{"compound": "SeOCl2", "space_group": "P21/c, no. 14", "method": "ML-r2SCAN+rVV10", "Debye velocity [km/s]": 1.76}